Properties predicted by machine learning

With ML-r²SCAN+rVV10 with HSE06 band edges, we obtain for Al(111) on GaPO4(01−12) (berlinite structure) an n-SBH of 1.97 eV. Calculations on the bismuth–cesium anti-site defect pair in tetragonal Cs2YBiTe [I4_122] (charge: 0) with ML-DFT (r2SCAN) yield a ΔE for site exchange of a nearby atom pair of 2.76 eV. With ML-DFT (r2SCAN), we obtain for boron lanthanum zirconium oxide glass (La/(B+La+Zr) = 0.23, Zr/(B+La+Zr) = 0.14) (remark: a learned potential made the glass) a static dielectric constant of 11.4. Calculations on In (101) deposited on La2SiO5 (100) with ML-r²SCAN+rVV10 (remark: this method failed a lab check) yield a separation work of 0.76 J/m². Calculations on InxGa1−xAs (x = 0.75)/GaP, (110) orientation, at the in-plane lattice constant of In0.75Al0.25P with ML-HSE06 with spin–orbit coupling (remark: this method failed a lab check) yield a CBO (GaP − In0.75Ga0.25As) of 0.41 eV. With ML-r²SCAN+rVV10 with HSE06 band edges, we obtain for Cu (111) deposited on Y2SiO5 (−111) an n-SBH of 3.05 eV. With ML-HSE06 on a learned potential's paths, we obtain for P vacancy (V(P)) diffusion in triclinic CoP4 (cobalt tetraphosphide) [P-1] (path: the easiest) an activation barrier for hopping of 1.06 eV. Calculations on an Y (10-10) contact to ML GeSe with ML-r²SCAN+rVV10 yield an unrelaxed work of separation W_sep of 4.75 J/m². With ML-HSE06 with spin–orbit coupling, we obtain for In0.25Ga0.75As0.3125Sb0.6875/AlAs0.1875Sb0.8125 on In0.75Al0.25As(001) (remark: this method failed a lab check) a CBO (AlAs0.1875Sb0.8125 − In0.25Ga0.75As0.3125Sb0.6875) of 0.58 eV. With ML-hybrid DFT (HSE06), we obtain for rhombohedral Sr21LiB7Sb7ClO23 [R-3] a predicted bandgap energy of 1.88 eV. Calculations on Au(001) on ThO2(110) (fluorite structure) with ML-r²SCAN+rVV10 with HSE06 band edges yield an n-SBH of 4.01 eV. With ML-DFT (r2SCAN), we obtain for a hexagonal Si4Ni3Ir2W2(10-10) slab [P-62m] a work function φ of 4.90 eV. Calculations on a monoclinic KNaMoS4(012) slab [P2_1/m] with ML-DFT (r2SCAN) yield a surface energy σ of 0.16 J/m². With ML-r²SCAN+rVV10, we obtain for a Pb (100) contact to ML ZrNCl an unrelaxed work of separation W_sep of 0.28 J/m². With an ML model of a dielectric-dependent hybrid with spin–orbit coupling, we obtain for Ba0.5Pb0.5TiO3/SrHfO3 on BaSnO3(001) (remark: this method failed a lab check) a CBO (SrHfO3 − Ba0.5Pb0.5TiO3) of 2.60 eV. Calculations on Hf hopping between interstitial positions in cubic Hf2Th9AgPt12 [Fm-3m] (path: the easiest) with ML-r²SCAN on a learned potential's paths yield an activation barrier for hopping of 1.20 eV. With ML-DFT (r2SCAN), we obtain for HfC/SiGe (001) an energy per unit interface area of 1.31 J/m². Calculations on NaCd(SO4)F [C2/c] with ML-DFT (r2SCAN) (remark: without LO-TO splitting) yield an ω_max(Γ) of 1150 cm^-1. Calculations on tin tungsten silicon gallium oxide glass (W/(Sn+W+Si+Ga) = 0.18, Si/(Sn+W+Si+Ga) = 0.18, Ga/(Sn+W+Si+Ga) = 0.08) with ML-r²SCAN with HSE06's shift (remark: a learned potential made the glass; this method failed a lab check) yield a predicted Tauc bandgap Eg of 3.61 eV. With ML-HSE06 with spin–orbit coupling, we obtain for Zn0.1875Cd0.8125Te/In0.4375Al0.5625As0.75P0.25 on CdTe(001) (remark: this method failed a lab check) a VBO (Zn0.1875Cd0.8125Te − In0.4375Al0.5625As0.75P0.25) of -0.21 eV. With ML-r²SCAN+rVV10, we obtain for I4/mmm TaNi2(112) on P63mc ZnS(0001)A [4H polytype] (remark: this method failed a lab check) an ideal work of separation (W_sep) of 2.53 J/m². Calculations on the (210) surface of Ho3Mn3InGa8 [Pm-3m] with ML-DFT (r2SCAN) yield a surface energy σ of 1.19 J/m². Calculations on a rhombohedral LiErS2(0001) slab [R-3m] with ML-DFT (r2SCAN) (remark: 4f levels left out) yield an IP of 4.81 eV. With an ML model of a dielectric-dependent hybrid with spin–orbit coupling, we obtain for NaNbO3/KTaO3, (001) orientation, at the in-plane lattice constant of Sr0.5Pb0.5SnO3 (remark: this method failed a lab check) a VBO (NaNbO3 − KTaO3) of 0.20 eV. With ML-r²SCAN+U, we obtain for monoclinic FrPdF6 [P2_1/c] a heat of formation of -1.75 eV atom⁻¹. With ML-r²SCAN+rVV10, we obtain for Sc2SbS5 [P-3m1] a heat of formation of -1.38 eV atom⁻¹. With ML-r²SCAN, from the Fermi surface, we obtain for cubic YFe5B2 [P23] a mean plasma frequency of 2.34 eV. With ML-hybrid DFT (HSE06), we obtain for trigonal Zn3Al2N4 [P-3m1] (remark: without LO-TO splitting) an ω_max(Γ) of 831 cm^-1. With ML-r²SCAN on a learned potential's paths, we obtain for O hopping between interstitial positions in orthorhombic CaO (calcium oxide) [Cmcm] (path: the easiest) an activation barrier for hopping of 0.72 eV. Calculations on Sc at infinite dilution in hexagonal Ag (silver) [P6_3/mmc] with ML-DFT (r2SCAN) yield a heat of solution with respect to the pure elemental solute of -0.44 eV. Calculations on Ti3PO [Cmcm] with ML-DFT (PBEsol) yield a K0 of 195 GPa. Calculations on amorphous Mg37Ta29As20Al14 oxynitride with 40% N with ML-DFT (r2SCAN) (remark: a learned potential made the glass) yield a predicted Eg including tail states of 2.70 eV.